Estimates, from a fitted model

ML-estimated elastic constant C12 [gigapascals]
CaCd2Se2N2O12 = 28.2
CeC6 = 80
Ag0.98Te0.02 = 85
BiO = 73
Fe0.44Ni0.56 = 131
TmGa2Al2 = 54
Pb3MgTa2O9 = 80
SeF6 = 3.35
ordered Na0.5Cs0.5Cl = 10.6
V0.53Al0.47 [Im-3m] = 107
MnCS3 = 36.3
La2C2.3592N0.5898 = 70
KNa6Cu4F15 = 30.9
LaV2Fe4Si = 76
MnFeNi = 127
Cr7Ge = 71
Cd3Fe2AsSe4Cl7 = 20.7
Cu0.52V0.48 = 124
S0.2Se0.8 = 6.2
KEuF3 = 25.7
SeCl6 = 5.1
Cu0.98Au0.02 = 123
Sb7Rh3 = 62
Ti0.99Cr0.01 = 88
F2 = 3.57
Mn3SiGe4 = 47.7
LuRu5.2Ge6.8 = 108
Ba2Zr7BeO17 = 111
Mo3Sb5.45Te1.55 = 73
MgSiBr6 [R-3] = 9.9
KCaF3 = 22.8
Tb2Ru2O7 = 139